Q: What does ML-HSE give for a rhombohedral La$_{2}$S$_{3}$(01-111) slab [R-3m] (from the bulk band edges)?
A: The electron affinity (EA) is 2.76 eV.